Machine-learning estimates (not simulated directly)

We ran ML-r²SCAN on gamma-copper(II) pyrovanadate and found that its static dielectric constant is 11.
When the (0001) surface of Zn9Ge8Ta2O30 (space group R3) is calculated with ML-r²SCAN, the adsorption energy of Cl by r2SCAN is 1.0 eV.
We ran ML-HSE06 + SOC on the Si₀.₉₆₈₇₅Sn₀.₀₃₁₂₅/Si₀.₁₂₅Ge₀.₈₇₅ heterojunction, pseudomorphic on Ge(110) (remark: this method failed a lab check) and found that its electron barrier from the first layer into the second is 0.4 eV.
When Sr₅Si₃/zinc oxide (0001) is calculated with ML-r²SCAN with HSE06 band edges (remark: this method failed a lab check), the electron barrier is -0.6 eV.
When amorphous As74Al26 oxynitride with 32% N is calculated with ML-r²SCAN (remark: a learned potential made the glass), the predicted gap with tail states is 2.6 eV.
When ZnNiCo4O8 (space group C2) is calculated with ML-r²SCAN+U, the hole mass is 4 m_e.
When Y₈ZrN₁₀ (space group Cm) is calculated with ML-r²SCAN, the shear modulus is 105 GPa.
We ran ML-HSE06 + SOC on Al0.3125Ga0.6875Sb/In0.1875Al0.8125As0.375Sb0.625 on GaSb(110) (remark: this method failed a lab check) and found that its electron barrier from the first layer into the second is 0.1 eV.
When the Pt host with Hf solute at T = 750 K is calculated with ML-r²SCAN, the free energy of segregation to grain boundaries is 0.0 eV.
When Sr3In2O6 (space group I4/mmm) is calculated with ML-r²SCAN, the electronic permittivity is 3.9.
We ran ML-r²SCAN on Hf5PdAlAs3 (space group Amm2) and found that its shear modulus is 72 GPa.
When substitutional Ag on the Cd site (Ag_Cd) in ordered Mg₀.₈Cd₀.₂Se (space group R3m) is calculated with an ML model of the study of a defect (r²SCAN+rVV10, against HSE06's band edges, with one trapped carrier's self-interaction removed) (remark: further charges may be stable), the defect's formation energy in mid-gap, under the growth that favours it is 0.4 eV.
We ran ML-r²SCAN+rVV10 on a-Zr₀.₅₄Si₀.₄₆O₂ (remark: a learned potential made the glass) and found that its formation energy is -3.3 eV/atom.
When Gd₃Si₅/β-Ga₂O₃(100) is calculated with ML-r²SCAN, the interface energy is -2.9 J/m².
When two-layer TaIrI₄ is calculated with ML-r²SCAN+rVV10 (remark: this method failed a lab check), the work of separation is 0.26 J/m².
We ran ML-r²SCAN+rVV10 on a-Ta₀.₆₃Nb₀.₂₇Ba₀.₁O₂.₃₅ (remark: a learned potential made the glass) and found that its density is 6.5 g/cm³.
When cubic YbIn(110) deposited on hexagonal gallium nitride (11-20), lattice match 2 is calculated with ML-r²SCAN+rVV10 with HSE06 band edges (remark: this method failed a lab check), the electron barrier is 1.2 eV.
We ran ML-HSE on Rb3Li3BP9 (space group Pbcn) and found that its formation energy is -0.5 eV/atom.
When orthorhombic hafnium monosilicide (110) deposited on rhombohedral iridium trifluoride (10-14) is calculated with ML-r²SCAN+rVV10 with HSE06 band edges (remark: this method failed a lab check), the electron barrier is 2.1 eV.
When Ba₇Ho₃Cr₇S₂₅ (space group I4mm) is calculated with ML-r²SCAN (remark: 4f levels left out), the predicted band gap is 0.0 eV.
When amorphous Co₀.₅₄Al₀.₃₉P₀.₀₇ alloy is calculated with ML-r²SCAN (remark: a learned potential made the glass; the modulus is about 15% above a fully relaxed glass's), the Young's modulus is 164 GPa.
When Sr₂NdMoO₆ (space group C2/m) is calculated with ML-HSE (remark: 4f levels left out), the predicted band gap is 1.4 eV.
When NbPSbO₆ (space group C2/c) is calculated with ML-r²SCAN+U (remark: without LO-TO splitting), the highest zone-center phonon is 1047 cm-1.
When orthorhombic Ag₃Sn(100) on cubic FeNi₃(111) is calculated with ML-r²SCAN+rVV10 (remark: this method failed a lab check), the work of separation is 2.8 J/m².